These calculated values have been blurred a little, so none is exact.

The approximate HSE06 number for the migration barrier (in all three dimensions) of Mn diffusing interstitially in Al₂O₃ (R3̄c, rhombohedral, corundum, triply positive, unpaired electrons: 2) (remark: If the spin changes on the way, to 4 unpaired electrons, the barrier in r2SCAN could be as low as 2.45 eV; In HSE06 the form with 4 unpaired electrons is 0.11 eV lower, and its own barrier is 2.27 eV) is about 3.43 eV.
With the approximate r²SCAN functional, the migration barrier (in all three dimensions) for Mo migration by the vacancy mechanism in Ag (Fm-3m, fcc, on Ag's site, paired with a vacancy of Ag) works out to about 0.84 eV.
For La diffusing interstitially in HfSiO₄ (I4₁/amd, tetragonal, zircon-type, triply positive), approximate r²SCAN gives the migration barrier (along [0 0 1]) as about 1.42 eV.
For reference, the approximate HSE06 migration barrier (along [0 1 0]) for Hf diffusing interstitially in Al₂O₃ (C2/m, monoclinic, θ-phase, doubly positive) (remark: r2SCAN's barrier changed by +0.30 eV from the smaller supercell to the larger, so it may not be converged in the cell's size) is 2.80 eV.
The short answer is that the approximate r²SCAN migration barrier (in all three dimensions) for Si diffusing interstitially in Y₂O₃ (Ia3̄, cubic, bixbyite, net charge +4) is 2.66 eV.
The short answer is that the approximate r²SCAN migration barrier (in all three dimensions) for Au migration by the interstitial mechanism in ZnTe (F-43m, zinc-blende, charge -1) is 0.39 eV.
